At the ML-r2SCAN+rVV10 level, In1 Na4 O8 Y3 in R-3m shows an isotopically pure average lattice thermal conductivity at 300 K (r2SCAN, BTE) of 5.4 W/(m·K).

According to ML-r²SCAN, F1 Ge6 O5 in Pmc21 (300 K) has a phonon thermal conductivity of the isotopically pure crystal of 3.07 W/(m·K).

At the ML-r2SCAN+rVV10 level, ordered AlSb0.75P0.25 in P-43m shows an isotopically pure average lattice thermal conductivity at 300 K (r2SCAN, BTE) of 38 W/(m·K).

At the ML-r2SCAN+rVV10 level, technetium ditelluride (TcTe2) in P42mc (temperature: 300) shows an isotopically pure average lattice thermal conductivity at 300 K (r2SCAN, BTE) of 15.3 W/(m·K).

At the ML-r2SCAN+U level, Mo1 Ni2 O15 V4 in C2/m (300 K) shows a phonon thermal conductivity of the isotopically pure crystal of 3.16 W/(m·K).

According to ML-r²SCAN, Mg1 Mn2 Nb4 O10 in Pnnm (temperature: 300) has an isotopically pure average lattice thermal conductivity at 300 K (r2SCAN, BTE) of 11.5 W/(m·K).

According to ML-r²SCAN, Ge1 S2 Si2 Te4 in I-42d (300 K) has a phonon thermal conductivity of the isotopically pure crystal of 1.28 W/(m·K).

At the ML-r2SCAN+U level, BaFeSbF7 in C2/c (at 300 K) shows a phonon thermal conductivity of the isotopically pure crystal of 0.93 W/(m·K).

According to ML-r2SCAN+rVV10, ordered Mg0.8Cd0.2Se in Cmc21 (temperature: 300) has an isotopically pure average lattice thermal conductivity at 300 K (r2SCAN, BTE) of 6.7 W/(m·K).

At the ML-r2SCAN+U level, Co2 Mn3 O8 in P63mc (300 K) shows a phonon thermal conductivity of the isotopically pure crystal of 16.8 W/(m·K).

At the ML-r2SCAN+U level, Cu6 Lu1 O22 Ta7 in P-1 (300 K) shows a phonon thermal conductivity of the isotopically pure crystal of 1.44 W/(m·K).

At the ML-r²SCAN level, Cu1 F5 Sb1 in P21/c (300 K) shows a phonon thermal conductivity of the isotopically pure crystal of 1.15 W/(m·K).

According to ML-r2SCAN+U, B15 Cr2 In1 Ni8 O43 Si4 in P-1 (300 K) has a phonon thermal conductivity of the isotopically pure crystal of 12.7 W/(m·K).

According to ML-r²SCAN, Mg2 N4 Sb1 Sc1 in Pmn21 has an isotopically pure average lattice thermal conductivity at 300 K (r2SCAN, BTE) of 45 W/(m·K).

At the ML-r²SCAN level, ordered Si0.125Ge0.875Te0.875S1.125 in Fddd (300 K) shows a phonon thermal conductivity of the isotopically pure crystal of 0.67 W/(m·K).

According to ML-r²SCAN, uranium(VI) oxide (UO3) in R-3c (300 K) has a phonon thermal conductivity of the isotopically pure crystal of 9.8 W/(m·K).

At the ML-r²SCAN level, CsSr4Mg4P5O5 in R3 (at 300 K) shows a phonon thermal conductivity of the isotopically pure crystal of 2.64 W/(m·K).

According to ML-r²SCAN, Cu2 Li1 S4 Ta1 in Ama2 has an isotopically pure average lattice thermal conductivity at 300 K (r2SCAN, BTE) of 2.89 W/(m·K).

According to ML-r²SCAN, O5 W1 Zn2 in Cmcm (300 K) has a phonon thermal conductivity of the isotopically pure crystal of 1.95 W/(m·K).

According to ML-r²SCAN, Sr2(CrO3)(CrO4) in Cm (at 300 K) has a phonon thermal conductivity of the isotopically pure crystal of 1.61 W/(m·K).

According to ML-r²SCAN, α-trilithium hexafluoroaluminate (300 K) has a phonon thermal conductivity of the isotopically pure crystal of 2.56 W/(m·K).

According to ML-r2SCAN+rVV10, ordered K2SiTe2.5Se0.5 in P-1 has an isotopically pure average lattice thermal conductivity at 300 K (r2SCAN, BTE) of 0.33 W/(m·K).

At the ML-r2SCAN+U level, Ti4FeCo3B8O24 in Cm (at 300 K) shows a phonon thermal conductivity of the isotopically pure crystal of 8.8 W/(m·K).

According to ML-r²SCAN, Cu1 Gd1 O10 Sc5 in Ibam (300 K) has a phonon thermal conductivity of the isotopically pure crystal of 4.5 W/(m·K).